crystal & symmetry & method & result \\
\hline
Sr4La4Ir2Pt3 & #3 & ML-r2SCAN & optical absorption per unit volume of a small spherical particle in water between 400 and 700 nm 20 μm²/μm³ \\
SnNbMoO6 & #102 & ML-r2SCAN+U shifted to the HSE06 gap & constringence 11 \\